Surrogate-model predictions (not simulated directly):

[ML-r2SCAN+rVV10 with HSE06 band edges] Pd(111) on top of rock salt-type LiF(001): electron barrier = 6.60 eV
[ML-r2SCAN+rVV10 with HSE06 band edges] Ti(0001) on top of molybdite-type MoO3(100): electron barrier = 0.48 eV
[ML-r2SCAN+rVV10 with HSE06 band edges] Pb(111) on top of rock salt-type LiCl(001): electron barrier = 3.66 eV
[ML-r2SCAN+rVV10 with HSE06 band edges] Pd(001) on YOF(0001) (rhombohedral oxyfluoride structure): electron barrier = 3.67 eV
[ML-r2SCAN+rVV10 with HSE06 band edges] Mo(110) on LaScO3(001) (orthorhombic perovskite structure): electron barrier = 1.69 eV
[ML-r2SCAN+rVV10 with HSE06 band edges] Ca(111) on top of scheelite-type CaMoO4(112): electron barrier = 0.42 eV
[ML-r2SCAN+rVV10 with HSE06 band edges] CoAl(110) on top of ZrO2(−111) (baddeleyite type): electron barrier = 1.52 eV
[ML-r2SCAN+rVV10 with HSE06 band edges] Al3Sc(111) on top of B-type pentoxide-type Nb2O5(111): electron barrier = 0.29 eV
[ML-r2SCAN+rVV10 with HSE06 band edges] Al(111) on top of ilmenite-type MgTiO3(0001): electron barrier = 0.86 eV
[ML-r2SCAN+rVV10 with HSE06 band edges] Pb(001) on top of In2O3(11−20) (corundum type): electron barrier = -0.63 eV
[ML-r2SCAN+rVV10 with HSE06 band edges] Y(0001) on top of SiC(110) (zinc blende type): electron barrier = 0.74 eV
[ML-r2SCAN+rVV10 with HSE06 band edges] Ir(001) on top of scheelite-type SrMoO4(112): electron barrier = 1.53 eV